Estimates from a network trained on simulations for possibly hypothetical materials (not calculations)

ML-r2SCAN+D3 run on amorphous GeAsSe (atomic ratio Ge:As:Se = 12:14:74) (remark: a learned potential made the glass) finished: formation energy = -0.05 eV/atom
ML-r2SCAN+D3 run on amorphous As30Ga7Si9Se54 (remark: a learned potential made the glass) finished: formation energy = -0.19 eV/atom